Estimates, from a fitted model

ML-estimated polycrystalline shear modulus [gigapascals]:
K3Mg3Tl2Sb2F21: 21.0
Tm2N3: 94
Ba2LuSr3S7 (Pmmm): 30.2
Ba0.42Pt4Sb8.88Ge3.12: 34.0
NbV2: 40.4
NBr: 4.25
MoAg2.81F0.19: 42.2
Hf6Y16Si7: 44.3
Sc2MnO4: 67
Cu2.55Pt2.45SiGe2: 47.3
Pr3MnCu5Ge7: 52
SrLi3Fe2As3: 33.4
BeFe2O4: 82
La2Be6Ge3O15: 71
YMn9Ga3: 67
NbV13Zn15In: 66